These calculated values have been blurred a little, so none is exact

4H-SiC, phosphorus on the silicon site beside beryllium on the silicon site by approximate HSE06 → neutral-state association energy 2.91 eV
wurtzite GaN, C substituting for Ga paired with Li at a Ga site by approximate HSE06 → complex binding energy for total charge -1 1.78 eV
θ-Al2O3, In(i) in the +1 charge state by approximate r2SCAN → energy barrier for diffusion (excluding formation) (along [0 1 0]) 0.45 eV
bixbyite In2O3, Al on In's site next to Mg on In's site by approximate HSE06 → complex binding energy with E_F at mid-gap -0.19 eV
cubic diamond (C), C at an interstitial site and interstitial H side by side by approximate HSE06 → thermodynamic 0/-1 level above the valence band 3.82 eV
HfO2 in Pca21, complex of a Zr_Hf substitution and a missing oxygen atom by approximate HSE06 → E_B (neutral) -0.26 eV
2H-WSe2, Nb on W's site next to a vacancy of Se by approximate HSE06 → binding energy (positive if they attract) (between neutral defects) 0.29 eV
Cu2O, interstitially diffusing Mo in charge state +2, cuprite by approximate r2SCAN (remark: The search reached its limit of time before it had tried every likely hop, so a lower path is likelier than usual) → migration barrier (in all three dimensions) 1.33 eV
ZrSiO4 in I41/amd, Hf migration by the interstitial mechanism, zircon-type, charge +2 by approximate HSE06 (remark: In r2SCAN a form with the displaced host atom further from the guest, or the host further rearranged, lies up to 0.1 eV below the lowest compact form) → kinetic barrier to long-range diffusion (along [0 0 1]) 0.53 eV
monoclinic ZrO2, first-neighbour pair formed by Cl at a site normally held by O and one N atom in place of a host O atom by approximate HSE06 (remark: the host may rearrange around Cl_O–N_O(+2)) → +2/0 thermodynamic level (from VBM) 1.4 eV
Si2N2O in Cmc21, interstitial Zr diffusion, orthorhombic, charge +2, unpaired electrons: 2 by approximate HSE06 → diffusion barrier (along [0 0 1]) 1.57 eV
wurtzite ZnO in P63mc, missing Zn atom by approximate HSE06 → transition level above valence band (+1/0) 0.64 eV